Surrogate-model predictions

[surrogate r2SCAN+rVV10] LuIr2 (100) on a β-W (100) substrate: work of separation = 5.87 J m-2
[surrogate r2SCAN+rVV10] Ti2AlN (0001) on a NiGe (011) substrate: work of separation = 3.8 J m-2
[surrogate r2SCAN+rVV10] CsS (010) on an Ag2SiO3 (010) substrate: work of separation = 0.99 J m-2
[surrogate r2SCAN+rVV10] MgCu2 (100) on an Ag (111) substrate: work of separation = 2.28 J m-2
[surrogate r2SCAN+rVV10] Sb2TeSe2 (0001) on a GaAs (111)A substrate: work of separation = 0.35 J m-2
[surrogate r2SCAN+rVV10] tugarinovite-structured MoO2 (−101) covered by Ga (010) (remark: this method has passed no lab check, and failed one on pairs that react): work of separation = 1.23 J m-2
[surrogate r2SCAN+rVV10] CeO2 (111) on a Ca4Sb2O (001) substrate: work of separation = 0.95 J m-2
[surrogate r2SCAN+rVV10] B13C2 (0001) on a Tc (0001) substrate: work of separation = 5.3 J m-2